At the ML-r²SCAN level, the (0001) surface of La14Ti12O45 [P312] shows an ionization potential of 5.4 eV. At the ML-r²SCAN level, the (0001) surface of CuAl2SbO6 [P312] shows an ionization potential of 4.9 eV. According to ML-r2SCAN+rVV10, an ordered In0.25Ga0.75Sb(102) slab [I-42m] has an ionization potential of 4.7 eV. According to ML-r²SCAN, the (100) surface of TiBi2Si3O9(TeO3) [P-1] has an ionization potential of 6.4 eV. According to ML-r²SCAN, a Ga2AlAsS3(110) slab [Cm] has an ionization potential of 6.1 eV. According to ML-r2SCAN+rVV10, a Sr18LiZnSb10As3(100) slab [P21] has an ionization potential of 3.6 eV. According to ML-r²SCAN, a CsLi2Sb(001) slab [Pmmn] has an ionization potential of 1.6 eV. According to ML-r²SCAN, a Sr4CaCrSi8B4O28(100) slab [Fmm2] has an ionization potential of 4.7 eV.